Machine-learning estimates, not calculations

With ML-predicted HSE06 hybrid DFT, we obtain for the Mg_Si–As_C center in 4H-SiC (space group P6_3mc, #186) a pair binding energy (energy released on pairing) for As_C^{+} + Mg_Si^{2-} → (As_C–Mg_Si)^{-} of 1.17 eV.